Estimates, from a fitted model

Columns: ML-estimated fundamental gap [eV]; ML-estimated atomic volume Ω [Å³ per atom]
Yb(AsS$_2$)$_2$ = 1.5 23.2
CsGdHgS$_{0.3}$Se$_{2.7}$ = 2.5 30.8
Cs$_{0.95}$Rb$_{0.05}$YbZnS$_3$ = 2.7 26.3
Ba$_4$CdAs$_2$Se$_8$ = 1.9 30.3
CdO$_{0.9}$F$_{0.1}$ = 2.7 13.45
Sm$_2$MnZnO$_6$ = 2.2 11.43
Tl$_2$PdSe$_2$ = 0.42 25.1
ScHTe = 1.2 16.99
NaTm2CdPO3 = 2.4 15.80
Cl5V = 1.9 26.2
Cu$_{1.5}$Ni$_{0.5}$O = 2.2 11.95
Dy$_4$Te$_3$Se$_4$ = 1.0 28.2
TiSiTe$_4$ (P2/m) = 0.42 28.2
La$_{0.93}$Y$_{0.07}$H$_3$ = 2.0 11.08
NaCdSiO$_3$F = 5.1 12.91
NaSn$_3$P$_3$ (Pmc2$_1$) = 1.5 25.4